Machine-learning estimates, not calculations

crystal & functional & ideal work of separation (W_sep) [J/m²] \\
\hline
film of orthorhombic LaRh(010) on hexagonal Re(101̄0) & ML-r2SCAN+rVV10 & 2.93 \\
P63mc ZnS(0001)A on P63/mmc TlInS2(0001) & ML-r2SCAN+rVV10 & 0.4 \\
Cmmm Ta5B6(010) on P63/mmc Mo2GaC(10-10) & ML-r2SCAN+rVV10 & 3.24 \\
film of hexagonal AuSn(101̄0) on hexagonal Hf(101̄1) & ML-r2SCAN+rVV10 & 3.24 \\